Machine-learning estimates, not calculations

surrogate r2SCAN run on Si3N4, Sb_int in the 0 charge state, β-phase finished: migration barrier = 0.25 eV
ML-predicted r2SCAN run on ZrO2, +3 state of Mo on interstitial sites, monoclinic finished: migration barrier = 2.44 eV
ML-estimated r2SCAN run on InP (space group F-43m), interstitial S in charge state +2, zinc-blende finished: diffusion barrier = 1.26 eV
ML-HSE06 run on BN (space group F-43m), Y hopping via vacancies, zinc-blende, on B's site, paired with a vacancy of B, charge -3 finished: kinetic barrier to long-range diffusion = 3.81 eV